Estimated by a model fitted to DFT

1. I4/mmm VNi₃(001)/P4/mbm Mo₃B₂(100) stack: ML-predicted r2SCAN+rVV10 work of separation 5.5 J/m²
2. P-43m Cu3VSe4(100) on Pbca ZnSb(100): ML-predicted r2SCAN+rVV10 work of separation 0.6 J/m²
3. Ta(110)/Ta-ended tungsten carbide-type TaN(101̄2) stack: ML-predicted r2SCAN+rVV10 (remark: this method has passed no lab check, and failed one on pairs that react) work of separation 4.2 J/m²
4. P6₃/mmc Mg(0001)/Pm3̄m Rb₃AuO(100) stack: ML-predicted r2SCAN+rVV10 (remark: this method failed a lab check: work of separation) work of separation 0.6 J/m²
5. Pm3̄m HfRu(111)/Fdd2 Sr₃As₄(010) stack: ML-predicted r2SCAN+rVV10 (remark: this method failed a lab check: work of separation) work of separation 2.5 J/m²
6. I4/mcm Fe₂B(101)/P6/mmm FeSn(202̄1) stack: ML-predicted r2SCAN+rVV10 work of separation 3 J/m²
7. P2₁3 RhSi(100)/I4₁md NbAs(101) stack: ML-predicted r2SCAN+rVV10 work of separation 2.5 J/m²
8. I4/mmm Gd₂BiO₂(001)/I4/mmm Pa(110) stack: ML-predicted r2SCAN+rVV10 work of separation 3.1 J/m²
9. Re(0001)/V-ended V₂AlC(0001) stack: ML-predicted r2SCAN+rVV10 (remark: this method has passed no lab check, and failed one on pairs that react) work of separation 5.8 J/m²
10. P4/mmm PdHg(110)/C2/m TiO(001) stack: ML-predicted r2SCAN+rVV10 work of separation 1.9 J/m²
11. Fm-3m YSe(100) on R-3 Pd20Te7(01-12): ML-predicted r2SCAN+rVV10 work of separation 2.2 J/m²
12. Fm3̄m Rb₂S(110)/Pnna BiTaO₄(010) stack: ML-predicted r2SCAN+rVV10 work of separation 0.9 J/m²
13. Pm3̄m HfRu(110)/R3̄c TeO₃(101̄1) stack: ML-predicted r2SCAN+rVV10 (remark: this method failed a lab check: work of separation) work of separation 6.2 J/m²
14. Pm3̄m HoMg(100)/P4/mmm TaRu(110) stack: ML-predicted r2SCAN+rVV10 work of separation 3.3 J/m²
15. Fm3̄m BaF₂(111)/R3̄m RbSmSe₂(0001) stack: ML-predicted r2SCAN+rVV10 work of separation 0.2 J/m²
16. Fdd2 Au₂O₃(010)/Pmc2₁ AlInN₂(100) [wurtzite (11-20)] stack: ML-predicted r2SCAN+rVV10 work of separation 3 J/m²